formula & space group & system & functional & remark & ε(1+/0) − E$_{v}$ [eV] \\
\hline
Ba2LaBiP2SeO12 & P-1 & Se on Ba's site & ML-r2SCAN with HSE06 band edges & further charges may be stable & 1.85 \\
Li$_{2}$SrSnS$_{4}$ (lithium strontium tin sulfide) & I-42m & native S interstitial (S$_{i}$) & ML-HSE06 & further charges may be stable & 0.71 \\
TiSi2-type RuAl$_{2}$ & - & Ge replacing Al (Ge$_{Al}$) & ML-HSE06 & further charges may be stable & 0.53 \\
BaNaP$_{3}$O$_{9}$ & P2$_{1}$2$_{1}$2$_{1}$ & native Ba interstitial (Ba$_{i}$) & ML-HSE06 & further charges may be stable & 5.80 \\
KBa$_{2}$AlO$_{4}$ (potassium barium aluminum oxide) & Cc & La replacing Ba (La$_{Ba}$) & ML-HSE06 & further charges may be stable & 4.84 \\
AgGa$_{2}$AsSe$_{2}$ & I-4m2 & Cr replacing Ga (Cr$_{Ga}$) & ML-r2SCAN with HSE06 band edges & further charges may be stable & 0.20 \\
Al(IO3)3 & P63 & interstitial O & ML-DD-RSH-CAM & further charges may be stable & 2.70 \\
TmMoSe$_{4}$F & C2/m & interstitial H (H$_{i}$) & ML-r2SCAN with HSE06 band edges & further charges may be stable; 4f levels left out & 0.97 \\
CaB$_{4}$S$_{7}$ & Pmn2$_{1}$ & O replacing S (O$_{S}$) & ML-HSE06 & further charges may be stable & 0.15 \\
SrGa$_{2}$O$_{4}$ (strontium gallium oxide) & P2$_{1}$/c & Dy replacing Sr (Dy$_{Sr}$) & ML-HSE06 & further charges may be stable; 4f levels left out & 4.74 \\
TiO$_{2}$ (titanium oxide) & P3$_{2}$21 & native O interstitial (O$_{i}$) & ML-r2SCAN with HSE06 band edges & further charges may be stable & 1.20 \\
BiSb3O9 & P21/m & Pb on Bi's site & ML-HSE06 & further charges may be stable & 0.85 \\
Ag2GeS3 & Cmc21 & Sb on Ge's site & ML-HSE06 & further charges may be stable & 0.68 \\
Ba(ClO$_{3}$)$_{2}$·H$_{2}$O & C2/c & F replacing O (F$_{O}$) & ML-r2SCAN with HSE06 band edges & further charges may be stable & 2.97 \\
Mg$_{2}$Zn$_{2}$GeSi$_{2}$As$_{6}$S & P1 & native As interstitial (As$_{i}$) & ML-r2SCAN with HSE06 band edges & further charges may be stable & 0.75 \\
Bi$_{4}$(P$_{2}$Se$_{6}$)$_{3}$ & P-1 & As replacing Se (As$_{Se}$) & ML-r2SCAN with HSE06 band edges & further charges may be stable & 0.61 \\
BaGe$_{2}$P$_{2}$ & P4$_{2}$mc & C replacing P (C$_{P}$) & ML-r2SCAN with HSE06 band edges & further charges may be stable & 0.03 \\
Ga$_{2}$O$_{3}$ (gallium oxide) & C2/m & vanadium replacing Ga & ML-r2SCAN with HSE06 band edges & further charges may be stable & 2.60 \\
SnOS & Pca2$_{1}$ & O monovacancy (V$_{O}$) & ML-r2SCAN+rVV10 with HSE06 band edges & further charges may be stable & 0.95 \\
Na$_{2}$(OH)Cl & Pnma & H monovacancy (V$_{H}$) & ML-HSE06 & further charges may be stable & 1.24 \\
Dy$_{2}$SiS$_{5}$ & Pbam & F replacing S (F$_{S}$) & ML-r2SCAN with HSE06 band edges & further charges may be stable; 4f levels left out & 1.39 \\
IrSi3As3 & Cm & Si vacancy & ML-DD-RSH-CAM & further charges may be stable & 0.21 \\
MgZn$_{2}$Se$_{3}$ (magnesium zinc selenide) & Cc & Ce replacing Mg (Ce$_{Mg}$) & ML-HSE06 & further charges may be stable & 2.76 \\
AlN (aluminum nitride) & C2/m & N monovacancy (V$_{N}$) & ML-r2SCAN+rVV10 with HSE06 band edges & further charges may be stable & 4.11 \\